ML-r2SCAN+rVV10 gives Rb2Y2ZrSe6 in C2/m a hole effective mass of 0.63 m0.

ML-HSE06 with spin-orbit coupling where it matters, averaged at 300 K, over all directions gives Mg2TiON2 in P21 (carriers: holes) a HSE06 mean hole effective mass m_h* of 1.43 m0.

ML-r2SCAN+rVV10 predicts that C18H13Cl2FO3 in P-1 has a hole effective mass of 10.3 m0.

ML-r2SCAN+rVV10 predicts that C8H12CdN10O2 in Cc has a hole effective mass of 14.4 m0.